Throughout this document, values are a machine-learned model's estimates of what the named functional would produce, not calculations or measurements. Some random noise has been added.

The entry for the Mo(110)/Mo-ended cubic perovskite-type SrMoO3(001) boundary decorated with 0.44 ML of Cl (remark: this method has passed no lab check, and failed one on pairs that react) records the ML-r2SCAN+rVV10 interfacial work of separation (both surfaces relaxed, impurity retained by the one that binds it more strongly) as 0.8 J/m2.
Modelling an interface holding O at an areal density of 11.5 nm^-2 between V(110) and spinel-type MgAl2O4(001) (remark: not checked against measurements) with ML-r2SCAN, one finds that the film-substrate work of separation (including relaxation, with the impurity remaining on the surface where it is more stable) is about 0.38 J/m2.
Turning to the Sn(100)/rock salt-type VC(110) interface with S at an areal density of 10.3 nm^-2 (remark: not checked against measurements), the ML-r2SCAN interfacial work of separation (both surfaces relaxed, impurity retained by the one that binds it more strongly) amounts to 0.11 J/m².
For Al(001) on LaScO3(100) (orthorhombic perovskite structure) with Cl at a dose of 7.7e14 cm^-2 where the two meet (remark: not checked against measurements), the work of separation (relaxed separated slabs minus the joined interface, per unit area, with the impurity on its preferred side) expected from ML-r2SCAN is 1.19 J/m2.
With ML-r2SCAN, the relaxed separation work (lower of the values for leaving the impurity on the film or on the substrate) for a film of Rh(001) on Ga2O3(11-20) (corundum structure) with Cl at a dose of 9.1e14 cm^-2 at the interface (remark: not checked against measurements) is 0.16 J/m2.
[ML-r2SCAN] The work of separation (relaxed separated slabs minus the joined interface, per unit area, with the impurity on its preferred side) for the Ta(110)/BeO(11-20) (wurtzite structure) boundary decorated with 8.2 atoms/nm² of O (remark: not checked against measurements) is about 0.9 J/m².
For the Cu3Au(111)-on-rutile-type IrO2(110) interface carrying C at a dose of 4.2e14 cm^-2 (remark: not checked against measurements), ML-r2SCAN gives the relaxed work of separation (impurity left on the energetically preferred surface) as about 1.63 J/m².
The entry for the Pb(001)/MnP-type NiSi(011) stack with 7.1e14 C atoms per square centimetre between the layers (remark: not checked against measurements) records the ML-r2SCAN work of separation after relaxation as 0.6 J/m².
Evaluating the relaxed separation work for the In(101)/CoSi2(110) (fluorite structure) junction incorporating 1.1e15 atoms/cm² of H (remark: this method has passed no lab check, and failed one on pairs that react) with ML-r2SCAN+rVV10 gives 0.81 J/m2.
